# Predictions of a model fitted to DFT for materials that may not exist (not calculations)

La9In5S21 (R3m)
functional: ML-DD-RSH-CAM with spin-orbit coupling
predicted energy gap: 3.05 eV

Hg3AsF6 (P-31m)
functional: ML-r²SCAN+rVV10
shear elastic modulus: 10.2 GPa

Tl2Ta4O11 (C2221)
functional: ML-DFT-r2SCAN
remark: without LO-TO splitting
top zone-centre optical mode: 945 cm^-1

Mo(100)/monolayer MoS2 junction
functional: ML-r²SCAN+rVV10
unrelaxed work of separation W_sep: 2.69 J m⁻²

CoHfO3 (Pnma)
functional: ML-DFT-r2SCAN
bulk modulus B_0: 199 GPa

Pmmn RuB2(001) on P63/mmc ScAl3C3(10-14)
functional: ML-r²SCAN+rVV10
remark: this method failed a lab check
interface separation energy: 3.22 J m⁻²

YPd3(111)/hexagonal GaN(0001)A junction
functional: ML-r²SCAN+rVV10
remark: this method failed a lab check
interface separation energy: 2.89 J m⁻²

non-crystalline Zr0.53La0.34Hf0.13O1.83
functional: ML-r²SCAN with HSE06's shift
remark: a learned potential made the glass; this method failed a lab check
predicted Tauc band gap: 5.23 eV

YAuSnTe3 (P21/m)
functional: ML-r²SCAN+rVV10
effective hole mass: 0.43 m_0

SrTi2CuSi2Ge2 (P3m1)
functional: ML-DFT-r2SCAN
bulk modulus B_0: 95 GPa

Mg6FeSb2 (Pbam), (101) surface
functional: ML-DFT-r2SCAN
vacuum work function: 3.47 eV

CdSnAsP (Cc), (010) surface, from the bulk band edges
functional: ML-DFT-HSE06
ionization energy: 5.36 eV

Ba4Ru2O9 (P321), neutral oxygen vacancy defect, O-rich
functional: ML-DFT-r2SCAN
formation energy: 3.46 eV

InSrIO6 (P312), (0001) surface
functional: ML-DFT-r2SCAN
specific surface energy: 0.88 J m⁻²

NiAl(110)/monolayer GeSe junction
functional: ML-r²SCAN+rVV10 with HSE06 band edges
remark: this method failed a lab check
φ_Bn: 1.04 eV

Cu3Sn3Te6As8 (R-3m)
functional: ML-DFT-HSE06
predicted energy gap: 0.00 eV